Read every value below as a machine-learned estimate of what the stated method would give, not as a calculation or measurement. Some random noise has been added.

Evaluating the best-site segregation energy (interface minus semiconductor interior) for the Ga-on-Si substitution at the buried interface of V3Ge (relaxed from COD 1538974)-covered Si(001) (remark: an idealized interface) with ML-estimated r2SCAN gives -1.0 eV.
The ML-estimated HSE06 data give the pair dissociation energy (energy needed to split the neutral pair into isolated neutral defects) for the nearest-neighbour pair of the Pd_i defect and interstitial O in C (Fd-3m) as 3.25 eV.
Question: For a vacancy whose nearest neighbours include two Sn and one Bi in Ge, what is the total complex binding energy (summed formation energies of the neutral constituents minus that of the neutral cluster) in ML-estimated HSE06? Answer: about 3.17 eV.
With the ML-estimated HSE06 functional, the binding energy (separated minus paired, all defects neutral) for the nearest-neighbour configuration of one O atom in an interstitial position and La on the Ga sublattice in Ga2O3 (C2/m) works out to 0.5 eV.
Method: ML-estimated HSE06; property: neutral-pair binding energy (positive when the pair is more stable than its separate neutral parts); structure: the 1NN complex of substitutional Sc on the Si site with a single F atom replacing Si in SiGe, ordered as zinc blende (the real alloy is random); value: 2.31 eV.
The value we adopt for the ML-estimated r2SCAN segregation energy (final minus initial energy as the dopant leaves the semiconductor interior for the best interface site) of B on a host lattice site sitting between the Ni3Si (Cu3Au type) film and the Ge(111) surface (remark: an idealized interface) is -0.3 eV.
Property: pair binding energy; system: N occupying one P site with the Nb_i defect as its nearest neighbour in zinc-blende GaP (remark: all defects neutral); ML-estimated HSE06 value: 1.4 eV.
Q: What is the ML-estimated r2SCAN work of separation (relaxed separated slabs minus the joined interface, per unit area, with the impurity on its preferred side) for the Ru(0001)/CaF2(111) (fluorite structure) boundary decorated with 2/3 ML of S (remark: not checked against measurements)? A: 0.1 J/m².
With exchange and correlation described by ML-estimated r2SCAN, the segregation energy (energy change on moving the dopant from inside the semiconductor to its most stable interface site) for an interstitial Cu atom where Au meets SiGe(001) (remark: an idealized interface) is -1.4 eV.
We consider As at a site normally held by Sb with the Au_i defect as its nearest neighbour in zinc-blende GaSb, for which the ML-estimated HSE06 pair dissociation energy (energy needed to split the neutral pair into isolated neutral defects) is 0.31 eV.
The ML-estimated HSE06 data give the defect-pair binding energy (all species neutral, positive for attraction) for quartz-type GeO2 containing a single Mo interstitial and N at a site normally held by O as nearest neighbours as about 3.8 eV.
Our ML-estimated r2SCAN estimate of the best-site segregation energy (interface minus semiconductor interior) for N on the Ge sublattice at the junction of Y and Ge(001) (remark: an idealized interface) is -4.3 eV.
Result for Cu(001) on CrB-type TaB(111) with 12.3 atoms/nm² of H where the two meet (remark: this method has passed no lab check, and failed one on pairs that react), ML-estimated r2SCAN+rVV10 level, interfacial work of separation (both surfaces relaxed, impurity retained by the one that binds it more strongly): 2.3 J/m2.
The neutral-pair binding energy (positive when the pair is more stable than its separate neutral parts) that ML-estimated HSE06 assigns to ZnS (F-43m) with a single Mg atom replacing Zn sitting right next to an extra Ti atom between lattice sites is 0.91 eV.
